Machine-learning estimates for possibly hypothetical materials (not calculations).

crystal, space group, method, predicted energy gap including spin-orbit interaction [eV]
LaSb3Te4, #139, ML-r2SCAN+rVV10, 0.00